# Surrogate-model predictions for materials that may not exist (not simulated directly)

compound  space group  functional  remark  κ_min [W/mK]
WPd5As  P4/mmm  ML-r2SCAN  probably metallic, and in good metals electrons carry most of the heat  0.768
Ta2O5  Cm  ML-r2SCAN  -  1.20
Nd2Zn6Al3  P-3m1  ML-r2SCAN  probably metallic, and in good metals electrons carry most of the heat  0.813
BaAu2P4  Fddd  ML-r2SCAN  -  0.450
ordered SrCuSb0.5As0.5  P-6m2  ML-r2SCAN  probably metallic, and in good metals electrons carry most of the heat  0.641
La3Nd3Zn11Ag15  C2/m  ML-r2SCAN  probably metallic, and in good metals electrons carry most of the heat  0.568
Zr4NbCo3  I4/mcm  ML-r2SCAN  probably metallic, and in good metals electrons carry most of the heat  0.787
MnTaTe4  C2/m  ML-r2SCAN+rVV10  probably metallic, and in good metals electrons carry most of the heat  0.350
K2Li3Cr2ReO12  P-1  ML-r2SCAN  -  0.763
YFe2Rh3  P4/mmm  ML-r2SCAN  probably metallic, and in good metals electrons carry most of the heat  0.94
ordered Ba0.5Ca0.5B2C2  P4/mbm  ML-r2SCAN  probably metallic, and in good metals electrons carry most of the heat  1.97
Pd6SnBi2  P-62m  ML-r2SCAN  probably metallic, and in good metals electrons carry most of the heat  0.528